These calculated values have been blurred a little, so none is exact.

Checked the approximate r²SCAN (VASP, cutoff ev: 450, mesh ang: 32) average segregation energy per defect for a Σ27(115) Co GB with P_Co at the small-volume site and got -0.8 eV.
Modelling Sn in place of Ga or In at the interface of In0.25Ga0.75N on GaN(0001) (2.85×10¹⁴ per cm²) with approximate DFT-r2SCAN, one finds that the segregation energy from bulk In0.25Ga0.75N is about -0.05 eV.
Turning to calcium replacing gallium neighboring the nitrogen vacancy in α-gallium(III) nitride, the approximate DFT-HSE06 complex binding energy (Ca_Ga^{0} + V_N^{+} ⇌ (Ca_Ga–V_N)^{+}, > 0 is attractive) amounts to 2.0 eV.
As for CrN(100) with a SrGa4O7(100) overlayer, the hole barrier from SrGa4O7 into CrN with approximate r²SCAN+rVV10 with HSE06 band edges comes out at about -2.57 eV.
For interstitial germanium (Ge_i) diffusion in orthorhombic yttrium trifluoride (charge state 0), the approximate DFT-r2SCAN upper-bound estimate of the three-dimensional migration energy barrier is 0.79 eV.
Q: What is the approximate DFT-HSE06 complex binding energy (neutral defects, > 0 is attractive) for tin replacing silicon neighboring zirconium replacing silicon in α-quartz silicon dioxide? A: -0.47 eV.
Result for substitutional boron neighboring substitutional platinum in diamond cubic silicon (#227), approximate DFT-HSE06 level, transition level ε(0/-) measured down from the CBM: 0.72 eV.
We report the approximate DFT-r2SCAN solute segregation energy ΔE_seg referenced to a bulk-like site in Ge for interstitial bromine at the interface of Si0.5Ge0.5 grown on (001)-oriented germanium (1.55×10¹⁴/cm²) (remark: the alloy is an ordered stand-in) as about -0.07 eV.
In approximate r²SCAN (VASP, relaxed), the ΔΦ_Bn associated with Ga for Si in plane 3 (site 1, with 2 Ge and 2 Si as neighbours) at a contact of amorphous Ni0.50(Si,Ge)0.50 on Si0.5Ge0.5, sample 1 is about 0.42 eV.
The approximate DFT-r2SCAN data give the segregation energy from bulk AlN for O in place of N at the interface of AlN on GaN(0001) (2.85×10¹⁴ per cm²) as about -0.46 eV.
If you need the solute segregation energy ΔE_seg referenced to a bulk-like site in Si for substitutional B on Ge or Si sites at the Ge/Si(110) interface (0.8×10¹⁴/cm²), approximate DFT-r2SCAN gives about -0.29 eV.
At the approximate r²SCAN+rVV10 with HSE06 band edges level, the n-SBH for Mg2NF(100) with a TiAl(101) overlayer (remark: this method failed a lab check: a barrier's change between two metals on one substrate) is 1.7 eV.
In this work, the ΔG_seg (bulk → GB) for Ru with N in solid solution (400 K) at the approximate DFT-r2SCAN level is about -1.25 eV.
The short answer is that the approximate r²SCAN with HSE06 band edges p-SBH for Ti3Au on top of O-terminated diamond(001) (remark: this method failed its lab check) is about 2.68 eV.
